| Crystal | Theory | γ_int [J/m²] |
|---|---|---|
| InGaP₂(001)/CaSi interface | ML-r2SCAN | -0.55 |
| Si(100)/Ti₂In₅ interface, with interfacial Sn | ML-r2SCAN | 0.90 |
| Si(111)/ScNi interface, with interfacial Y | ML-r2SCAN | -0.75 |
| Si(100)/NbIr interface | ML-r2SCAN | 0.24 |
| SnP3 on Si(001) | ML-r2SCAN | 0.55 |
| Lu3Si5 on 4H-SiC(0001) | ML-r2SCAN | 1.25 |
| Ge(111)/TiN interface | ML-r2SCAN | 1.80 |
| O-terminated diamond(100)/VSn₂ interface | ML-r2SCAN | -2.52 |
| LaC2 on ZnTe(110) | ML-r2SCAN | -0.67 |
| AlP(001)/HfRh interface | ML-r2SCAN | 0.50 |
| HfZn2 on AlN(10-10) | ML-r2SCAN | 1.49 |
| diamond(100)/V₂AlC interface | ML-r2SCAN | 2.67 |
| Zr2Ni on Cd2SeTe(001) | ML-r2SCAN | -0.37 |
| Si(111)/Rh₂Sn interface | ML-r2SCAN | -0.92 |
| β-Ga₂O₃(100)/RhSi interface | ML-r2SCAN | 1.16 |
| AlGaAs₂(001)/NbIr₃ interface | ML-r2SCAN | 1.15 |